InGaAs2 with a Hf0.7Nb0.3O1.84N0.2 overlayer was studied in ML-r2SCAN with hybrid band edges (remark: a learned potential made the glass; this method failed a lab check), where its electron barrier equals 1.87 eV.

amorphous LaNbO4 on Si was studied in ML-r2SCAN with hybrid band edges (remark: a learned potential made the glass; this method failed a lab check), where its electron barrier equals 1.05 eV.